# Neural-network predictions for possibly hypothetical materials (not calculations)

Calculations on the Hf3Se2 homobilayer with ML-r2SCAN+rVV10 (remark: this method failed a lab check) yield a work of separation of 0.50 J/m². Calculations on bilayer TaCoTe2 with ML-r2SCAN+rVV10 (remark: this method failed a lab check) yield a work of separation of 0.37 J/m².